{"formula": "Th3Ge3Se8S4", "sg": "C2/m", "case": "(001) surface", "xc": "ML-r2SCAN+rVV10", "surface energy [J/m2]": 0.3}